Output of a DFT surrogate (not calculations):

[ML-DFT-r2SCAN] Ba₂AgO₂Br in R3̄m (remark: without LO-TO splitting): ω_max(Γ) = 548 cm-1
[ML-HSE06+SOC] Al₀.₆₂₅Ga₀.₃₇₅As₀.₅P₀.₅/AlP₀.₇₅As₀.₂₅ heterostructure on GaAs(001) (remark: this method failed a lab check): E_c(AlAs₀.₂₅P₀.₇₅) - E_c(Al₀.₆₂₅Ga₀.₃₇₅As₀.₅P₀.₅) = -0.30 eV
[ML-r2SCAN+rVV10] amorphous Si40S40Se8Te12 (remark: a learned potential made the glass): material density = 2.57 g cm⁻³
[ML-r2SCAN+rVV10 with HSE06 band edges] tetragonal FeNi(001)/rhombohedral KPrS₂(0001) contact (remark: this method failed a lab check; 4f levels left out): Φ_Bn = 2.78 eV
[ML-r2SCAN+rVV10] Sn₂GeAs₄ in I4̄: effective mass of holes = 0.33 m0
[ML-DFT-r2SCAN] Cs₄MgSnGe₅ in P2₁/m: effective mass of electrons = 0.74 m0
[an ML model of a dielectric-dependent hybrid+SOC] PbSnO₃/KTaO₃ heterostructure on SrSn₀.₅Ti₀.₅O₃(001) (remark: this method failed a lab check): E_v(PbSnO₃) - E_v(KTaO₃) = 0.60 eV
[ML-r2SCAN with HSE06 band edges] Y₂C contact to InGaP₂(001) (remark: this method failed a lab check): Φ_Bn = 0.42 eV